compound	space group	theory	result
SrSn(AsO<sub>4</sub>)<sub>2</sub>	I-4m2, #119	ML-r²SCAN+SOC	energy separation of the spin-split conduction bands 0.0 meV
BaLa<sub>12</sub>Mn<sub>3</sub>Si<sub>5</sub>Ni<sub>9</sub>	P2/m, #10	ML-r²SCAN	DOS at the Fermi level 0.570 per eV per atom
RaIr<sub>2</sub>Ge<sub>2</sub>	I4/mmm, #139	ML-r²SCAN	E<sub>form</sub> (SOC) -0.60 eV atom⁻¹
Sc<sub>5</sub>RhZr<sub>4</sub>	P4/mmm, #123	ML-r²SCAN	reflectance at 550 nm 50.3 %